Formula	Space group	Method	Remark	Result
CrTi3(VO4)6	R3	ML-DFT (r2SCAN)	-	shear modulus 29.1 GPa
film of D88 Ti5Si3(10-10) on tetragonal AlInP2(100) [zincblende (110)]	-	ML-r²SCAN+rVV10 with HSE06 band edges	this method failed a lab check	electron barrier 0.98 eV